These calculated values have been blurred a little, so none is exact.

Note that the approximate r²SCAN partitioning energy (bulk Ge minus bulk Si) for a substitutional Sn impurity (Ge or Si site) at the Ge-on-Si(110) interface (at a coverage of 1.59 × 10¹⁴ atoms cm⁻²) is about 0.06 eV.
Next is the complex formed by Hf on the Ga site and Cl on the O site in β-gallia, where approximate HSE puts the binding energy E_b (> 0 is attractive) for (Cl_O-Hf_Ga)²⁺ formed from Cl_O⁺ + Hf_Ga⁺ at about -0.76 eV.
Question: For the complex formed by a vacancy on the O sublattice and Si on the Al site in theta-aluminium oxide, what is the metastable (2-/3-) level's depth below the conduction band minimum in approximate HSE? Answer: 0.76 eV.
Evaluating the energy change on moving the impurity from the main interface site to the Ga site in the second atomic layer of GaAs for substitutional Al on the Ga or In site at the In0.5Ga0.5P/GaAs(001) heterointerface (at a coverage of 1.56 × 10¹⁴ atoms cm⁻²) with approximate r²SCAN gives 0.1 eV.
For the GaSb/InAs interface, strained to Al0.5Ga0.5Sb (001), approximate HSE06 + spin-orbit coupling gives the valence-band edge of GaSb above that of InAs as 0.5 eV.
The short answer is that the approximate HSE (0/-) level relative to the valence band maximum for the complex formed by Y on the Zr site and Sr on the Zr site in monoclinic zirconium oxide (#14) (remark: the host may rearrange around Sr_Zr–Y_Zr(0); the host may rearrange around Sr_Zr–Y_Zr(-1)) is about 0.8 eV.
Density functional theory with approximate r²SCAN puts the energy of segregation to the interface from within Si0.75Ge0.25 for Tl substituting for Ge or Si at the Si/Si0.75Ge0.25(001) interface (at a coverage of 0.83 × 10¹⁴ atoms cm⁻²) (remark: the alloy is an ordered stand-in) at about 0.0 eV.
The approximate HSE result for the E_m (3D) of Na interstitial migration in rhombohedral lanthanum aluminum oxide (+1 charge state) is about 1.06 eV.
The conduction-band edge of In0.3125Ga0.6875As0.5625P0.4375 above that of In0.1875Al0.8125As that approximate HSE06 + spin-orbit coupling assigns to the InAlAs (In content 18.75%)/In0.3125Ga0.6875As0.5625P0.4375 interface, strained to GaAs (001) is about -0.23 eV.
Approximate r²SCAN+rVV10 puts the work of separation for a Sn(100) coating on zinc blende-type BP(110) (remark: this method failed its lab check) at 1.14 J/m^2.
Applied to the interface between the GaAs film and the Ge(110) substrate, approximate r²SCAN gives the valence-band edge of GaAs above that of Ge as about -0.6 eV.
For the complex formed by a F interstitial defect and Ba on the Hf site in monoclinic hafnium dioxide (#14) (remark: Ba_Hf–F_i can rearrange into a lower defect; the host may rearrange around Ba_Hf(0); the host may rearrange around F_i(0); F_i can rearrange into a lower defect), approximate HSE gives the binding energy E_b (> 0 is attractive) for neutral pair from neutral constituents as about 1.78 eV.
Our approximate HSE estimate of the E_m along [0 1 0] for Cu interstitial migration in β-gallia (+2 charge state, unpaired electrons: 1) is 0.54 eV.
Within approximate r²SCAN+rVV10 with HSE06 band edges, the conduction-band edge of Si above that of As2O5 for a cubic Si(100)/orthorhombic As2O5(100) heterostructure comes to about 0.8 eV.
With approximate PBE0, the binding energy E_b (> 0 is attractive) for (Ga_Sn-Sb_Sn)⁺ formed from Ga_Sn⁰ + Sb_Sn⁺ for the complex formed by Sb on the Sn site and Ga on the Sn site in rutile tin(IV) oxide is 0.16 eV.
What does approximate HSE06 (VASP, unrelaxed, k points: 2) give for the electron SBH shift of a-Ti0.50(Si,Ge)0.50/Si0.5Ge0.5 interface model 4 with Ga_Ge in plane 4 (site 3, first shell of 1 Ge and 3 Si)? about 0.7 eV.
For a tetragonal BaCu2O2(101)/cubic MgO(100) junction, we find the approximate r²SCAN+rVV10 work of separation to be about 0.88 J/m^2.
Entry for Be dissolved in Ni at 500 K: approximate r²SCAN E_seg at the most stable site = about -0.46 eV.
